A fitted model's guesses (not first-principles results):

According to ML-r2SCAN with HSE06 band edges, Al on Zr's site in ZrSiO4 [I41/a] (in the growth that favours it most) (remark: further charges may be stable) has a formation energy (EF = Eg/2) of 1.97 eV.
According to an ML model of the study of a defect (r2SCAN, against HSE06's band edges), Sn on N's site in Zn3WN4 [Pmn21] (remark: further charges may be stable) has an energy of formation of the defect with the Fermi energy at the gap centre, in the growth limit that favours it of 5.25 eV.
According to an ML model of the study of a defect (r2SCAN, against HSE06's band edges, with one trapped carrier's self-interaction removed), Ti on Ca's site in Ca2IrO4 [Cmce] (remark: further charges may be stable) has an energy of formation of the defect with the Fermi energy at the gap centre, in the growth limit that favours it of 2.36 eV.
At the ML-r2SCAN with HSE06 band edges level, a Ge-site vacancy in orthorhombic ordered Ge₀.₁₂₅Si₀.₈₇₅O₂ [Immm] (in the growth that favours it most) (remark: further charges may be stable) shows a formation energy (EF = Eg/2) of 5.08 eV.